A fitted model's guesses for real and hypothetical materials.

We ran ML-HSE06 on the (010) surface of Sb4GeS7 [Cm] (from the bulk band edges) and found that its ionization energy is 5.45 eV.

We ran ML-r2SCAN with HSE06 band edges on the W_Ta defect in double perovskite TaYSr2O6 (remark: further charges may be stable) and found that its transition level above valence band (+1/0) is 4.06 eV.

When tetragonal ZnSnP2(110) covered by tetragonal AlGaAs2(100) [zincblende (110)] is calculated with ML-r2SCAN+rVV10 (remark: this method failed a lab check), the work of separation is 2.04 J/m².

We ran ML-rev-vdW-DF2 on SnNa4GeBr2Cl6 [Cm, #8] and found that its estimated band gap is 2.36 eV.